crystal; symmetry; system; method; remark; (0/-1) charge transition level below the CBM [eV]
Lu2MgZrS6; C2/m; magnesium vacancy (V_Mg); ML-DFT-HSE06; further charges may be stable; 1.8
Na2VSnSe8; P21/c; antimony substituting for tin (Sb_Sn); ML-DD-RSH-CAM; further charges may be stable; 0.6
Ba(N3)2; P21/m; C on N's site; ML-DFT-HSE06; further charges may be stable; 3.3
SrGa2O4 (strontium gallate); P21/c; lanthanum substituting for strontium (La_Sr); ML-DFT-HSE06; further charges may be stable; 0.1
BeGeAsP; Cc; antimony substituting for germanium (Sb_Ge); ML-r²SCAN with HSE06 band edges; further charges may be stable; 0.0
Sr2VN3; C2/m; silicon substituting for vanadium (Si_V); ML-DFT-HSE06; further charges may be stable; 2.0
MnGeO4; I41md; N on O's site; ML-r²SCAN with HSE06 band edges; further charges may be stable; 0.6
SC; P63mc; germanium substituting for sulfur (Ge_S); ML-DFT-HSE06; further charges may be stable; 1.3
Ba2Lu3Tl3Te2Se12; P-1; antisite selenium on the thallium sublattice (Se_Tl); ML-DFT-HSE06; further charges may be stable; 0.9
CsRbPbS3; P-1; S on Cs's site; ML-DFT-HSE06; further charges may be stable; 1.4
CuHg2InS4; Pmn21; lithium substituting for mercury (Li_Hg); ML-DFT-HSE06; further charges may be stable; 0.7
TlAcS2; R-3m; thallium vacancy (V_Tl); ML-r²SCAN+rVV10 with HSE06 band edges; further charges may be stable; 2.6
YTaO4 (yttrium tantalate); C2/c; nitrogen substituting for oxygen (N_O); ML-r²SCAN with HSE06 band edges; further charges may be stable; 3.8
Sr2NF (strontium nitride fluoride); Fd-3m; carbon substituting for nitrogen (C_N); ML-DD-RSH-CAM; further charges may be stable; 0.8
SrCaGe; P-62m; hydrogen interstitial (H_i); ML-r²SCAN with HSE06 band edges; further charges may be stable; 0.3
ordered MgSn0.5Ge0.5P2; Pmn21; antisite magnesium on the tin sublattice (Mg_Sn); ML-DFT-HSE06; further charges may be stable; 1.8
AgScO2; R-3m; iron substituting for oxygen (Fe_O); ML-r²SCAN with HSE06 band edges; further charges may be stable; 0.9
ZnSnP2 (zinc tin phosphide); I-42d; phosphorus vacancy (V_P); ML-DFT-HSE06; further charges may be stable; 0.7
ordered CdTe0.5Se0.5; P-4m2; nitrogen substituting for tellurium (N_Te); ML-DFT-HSE06; further charges may be stable; 1.3
CuVO3; R-3; iodine substituting for vanadium (I_V); ML-r²SCAN with HSE06 band edges; further charges may be stable; 0.4
Sb2O5; P212121; O vacancy; ML-r²SCAN with HSE06 band edges; further charges may be stable; 0.1
AuGaS2; Cc; manganese substituting for gallium (Mn_Ga); ML-r²SCAN with HSE06 band edges; further charges may be stable; 1.8
Sr2ZnBiSb; P21/m; oxygen substituting for antimony (O_Sb); ML-r²SCAN+rVV10 with HSE06 band edges; further charges may be stable; 0.3
ordered AlAs0.5P0.5; P-4m2; carbon substituting for arsenic (C_As); ML-r²SCAN with HSE06 band edges; further charges may be stable; 1.9
Mg5(BO3)3F; Pnma; sulfur substituting for fluorine (S_F); ML-r²SCAN with HSE06 band edges; further charges may be stable; 4.5
NaSr2Si3O8(OH); P-1; nitrogen substituting for oxygen (N_O); ML-DFT-HSE06; further charges may be stable; 3.8
Cu2GaBS4; I-4; Cr on Cu's site; ML-DFT-HSE06; further charges may be stable; 0.6
BaSnO3 (barium stannate); Pm-3m; nitrogen substituting for oxygen (N_O); ML-DFT-HSE06; further charges may be stable; 0.3
Zn4SnO5; Pbca; Sn vacancy; ML-r²SCAN with HSE06 band edges; further charges may be stable; 1.7
AgCdGaS3; Cm; antisite silver on the cadmium sublattice (Ag_Cd); ML-DD-RSH-CAM; further charges may be stable; 1.4
Cd2AsCl2; P21/c; selenium substituting for chlorine (Se_Cl); ML-DFT-HSE06; further charges may be stable; 1.9
IrP2 (iridium diphosphide); P21/c; carbon substituting for phosphorus (C_P); ML-r²SCAN with HSE06 band edges; further charges may be stable; 1.1